Calculated results with some random noise added

compound & space group & case & method & remark & result \\
\hline
monoclinic HfO2 & - & Mg on Hf's site next to Nb on Hf's site & approximate HSE06 & the host may rearrange around Mg_Hf–Nb_Hf(+1) & energy lowering upon pairing, Mg_Hf(0) + Nb_Hf(+1) → Mg_Hf–Nb_Hf(+1) 0.31 eV \\
4H-SiC & - & vacancy left by a missing C atom with a single H interstitial as its nearest neighbour & approximate HSE06 & - & Fermi-level-dependent binding energy at the conduction band's bottom 0.86 eV \\
zinc-blende GaAs & - & N_As substitutional defect in the first coordination shell of H at an interstitial site & approximate HSE06 & the host may rearrange around N_As–H_i(-1) & 0/-1 level, VBM-referenced 1.51 eV \\
α-quartz SiO2 & P3221 & one S atom in place of a host O atom next to one C atom in place of a host O atom & approximate HSE06 & C_O–S_O(-1) has rearranged away from the named sites & complex binding energy, C_O(-1) + S_O(0) → C_O–S_O(-1) 0.94 eV \\